Predictions of a model fitted to DFT for real and hypothetical materials (not calculations).

ML-r2SCAN run on monoclinic LaSm3O6 (#14) finished: static εr = 27.1
ML-r2SCAN run on hexagonal K3SnMo3AsO15 (#173) finished: static εr = 9.8
ML-r2SCAN run on monoclinic RaZrGeO5 (#15) finished: static εr = 19.9
ML-r2SCAN, with HSE06's ε∞ run on triclinic Al8O21 (#1) finished: static εr = 7.1
ML-r2SCAN+U and HSE06 run on trigonal BaCaVF6 (#163) finished: static εr = 7.0
ML-r2SCAN+U+rVV10 and PBEsol+U run on CoBr2·2H2O (C2/m) finished: static εr = 7.4
ML-r2SCAN and r2SCAN+rVV10 run on C24H20BRb (I-42m) finished: static εr = 3.62
ML-r2SCANh run on monoclinic MgMoO4 (#13) finished: static εr = 14.3